Estimated by a model fitted to DFT

aluminum arsenide (110) covered by Pt₂Si₃(0001) / ML-r2SCAN+rVV10 (remark: this method failed a lab check: work of separation) / work of separation 1.3 J m-2
Pm-3m HoTl(100) on P63/mmc ZrNi3(0001) / ML-r2SCAN+rVV10 / work of separation 3.3 J m-2
CaAgAs(101̄0) covered by hafnium(0001) / ML-r2SCAN+rVV10 (remark: this method failed a lab check: work of separation) / work of separation 2.9 J m-2
titanium hydride (101) covered by Co₂Al₉(101) / ML-r2SCAN+rVV10 / work of separation 2.3 J m-2
Pbcn Mo2C(101) on P42/nmc ZrO2(101) / ML-r2SCAN+rVV10 (remark: this method failed a lab check: work of separation) / work of separation 1.9 J m-2
TiIr₃(110) covered by copper(110) / ML-r2SCAN+rVV10 / work of separation 4 J m-2
R-3m Bi3Se4(0001) on P63/mmc WB2(0001) / ML-r2SCAN+rVV10 / work of separation 3.2 J m-2
pentaniobium trisilicide (100) covered by gadolinium antimonide (100) / ML-r2SCAN+rVV10 / work of separation 2.6 J m-2